According to ML-r²SCAN+rVV10, Ag2Pd3S4 (P21/c, monoclinic) has a heat of formation of -0.3 eV atom⁻¹. According to ML-r²SCAN+rVV10, GaZrOx glass (Ga:Zr = 80:20) (remark: a learned potential made the glass) has a ΔE_f of -2.4 eV atom⁻¹. At the ML model of the study of a defect (r²SCAN, against HSE06's band edges) level, the point defect Mn_Pb in Ag2CdPbSe2S2 (C2, monoclinic) (remark: further charges may be stable) shows a mid-gap defect formation energy in the most favourable chemical-potential limit of 0.8 eV. According to ML-r²SCAN+rVV10, monolayer SnO on Cu(110) has an unrelaxed work of adhesion of 1.2 J/m². At the ML-r²SCAN+rVV10, quasi-harmonic to first order level, Cu2CdSiTe4 (I-42m, tetragonal) shows a mean linear thermal expansion coefficient at room temperature from r2SCAN of 9 ppm/K. According to ML-r²SCAN, Sr2As2O7 (C2/m, monoclinic) has a high-frequency dielectric constant of 2.8. At the ML-r²SCAN with HSE06 band edges level, the Ru2Si/3C-SiC (001) interface (remark: this method failed a lab check) shows an n-type barrier height of 0.6 eV. At the ML-HSE level, the point defect Al_Zr in cubic ZrOS (remark: further charges may be stable) shows a trap level E_t − E_v (1-/0) of 0.6 eV. At the ML-r²SCAN with hybrid band edges level, the GaN/Ca0.8Dy0.2O1.1 interface (remark: a learned potential made the glass; this method failed a lab check; 4f levels left out) shows a conduction band offset (Ca0.8Dy0.2O1.1 relative to GaN) of 1.1 eV. According to ML-r²SCAN+rVV10, the point defect V_Ho^{0} in Ho4TeSe3 (P63/mmc, hexagonal) (Ho-rich) has a formation energy of 0.9 eV. According to ML-r²SCAN+rVV10, the orthorhombic perovskite YScO3 (100)/distorted antiperovskite Ca3AsN (100) interface (remark: this method failed a lab check) has a work of separation W_sep of 1.1 J/m². At the ML-r²SCAN+rVV10 with HSE06 band edges level, tetragonal Pd4Se (001) on cubic La2O3 (110) (remark: this method failed a lab check) shows an n-type barrier height of 2.4 eV. According to ML-r²SCAN+rVV10, the KNaSnSi3As6(001) surface (P-1, triclinic) has a specific surface energy of 0.4 J/m². According to ML-r²SCAN+rVV10 with HSE06 band edges, monolayer ZrSe2 on IrTe2 (remark: this method failed a lab check) has an n-type barrier height of 0.3 eV. According to an ML model of a learned potential, amorphous As14S86 has a density ρ of 2.3 g/cm3. At the ML-HSE level, the point defect Sn_In in tetragonal In2S3 (remark: further charges may be stable) shows a trap level E_t − E_v (1-/0) of 1.8 eV. At the ML-r²SCAN+rVV10 with HSE06 band edges level, rhombohedral NiS (02-21) on InSe (0001) [P63/mmc], coincidence cell 2 (remark: this method failed a lab check) shows an n-type barrier height of 0.3 eV. At the ML-r²SCAN+rVV10 level, the Cu2PS4(110) surface (I-4, tetragonal) shows a vacuum work function of 5.9 eV. According to ML-r²SCAN, BeGaB (F-43m, cubic) has a shear elastic modulus of 109 GPa. At the ML-r²SCAN, from the Fermi surface level, NiGeCu2 (Fm-3m) shows an average plasma frequency of 7.5 eV. At the ML-r²SCAN level, LaCu5 (P6/mmm, hexagonal) shows an orientation-averaged linear expansion coefficient α(300 K) of 15 ppm/K. At the ML-r²SCAN level, V6CrPd (Cmmm, orthorhombic) shows a predicted electronic band gap of 0.0 eV. According to ML-r²SCAN, the TaPd6Si(113) surface (P4/mmm, tetragonal) has a vacuum work function of 4.7 eV. According to an ML model of a learned potential, Mg0.52Al0.38Ti0.1Ox glass has a density ρ of 3.1 g/cm3.